Q: What does ML-r²SCAN+rVV10 give for tetragonal OY3Zr [P4/mmm, #123]?
A: The bulk modulus is 74 GPa.

Q: What does ML-r²SCAN+rVV10 give for orthorhombic Pr2Pt4Zn3 [Cmce, #64]?
A: The bulk modulus is 137 GPa.